Surrogate-model predictions

With ML-estimated HSE06, we obtain for the 1NN complex of the Ni-on-Hf substitution with Na occupying one Hf site in monoclinic HfO2 (remark: shallow levels aren't counted) a transition level above valence band (-3/-4) of 2.49 eV.

With estimated HSE06, we obtain for a pair made of vanadium at an interstitial site and carbon at an interstitial site in sapphire (alumina) (remark: shallow levels aren't counted) a trap level Et − Ev (−1/−2) of 7.46 eV.

With ML-HSE06, we obtain for a B_Si substitution paired with a Be atom occupying a Si site in alpha-quartz SiO2 (remark: shallow levels aren't counted) a -2/-3 level relative to the VBM of 4.97 eV.

With estimated HSE06, we obtain for molybdenum substituting for aluminum paired with tellurium at a nitrogen site in wurtzite AlN (remark: shallow levels aren't counted) a (-1/-2) level measured from the valence band maximum of 5.32 eV.